Estimates, from a fitted model

For each compound: ML-estimated heat of formation [eV/atom]; ML-estimated bulk modulus [gigapascals]; ML-estimated melting temperature [K]
SiRh3, -0.55 250 1742
Cs3NaMgW2O9, -2.40 43 1231
YbH, -0.52 40 1114
Mg2H2PbO5, -1.87 100 1282
Zn3Br7, -1.11 14 592
LiSb, -0.44 29 800
LaIn, -0.59 49 1456
LaCrTe2O, -1.76 62 1517
PdGa3, -0.41 100 740
RbGaF4, -3.06 47 1039
Sr2PN3, -1.22 100 1845
Ba2CoB2O6, -2.76 80 1566
Bi2Se1.95Te1.05, -0.24 42 940
Rh2Ir3, -0.01 320 2337
CsSiSe3, -0.96 13 861
Sn0.9Co0.1S2, -0.49 34 1014
TiCdAs2SeO11, -1.61 64 1081
Ca0.41Sr0.59F2 [Fm-3m], -4.23 72 1577
MgIn2, -0.13 43 665
SrEuY2ZrO7, -3.71 130 2356
NbAl0.25Cu1.75, -0.09 160 1407
CrTa, -0.06 220 2409
Cr1.96Se2.85S0.15, -0.71 66 1393
PtAl5, -0.47 120 1272